Estimates, from a fitted model

compound | ML-estimated thermal conductivity λ [W/m·K]
EuCu1.75As0.4P1.6 7.2
tetragonal Nd0.01Yb0.99AsO4 (I4_1/amd, No. 141) 5.5
Sc1.19Yb0.81Si2O7 5.1
SrC2O5 1.70
TlAgSe0.94S0.06 0.226
LiBiSeO 1.07
ZrTe2O6 1.79
Na2GeS3 1.61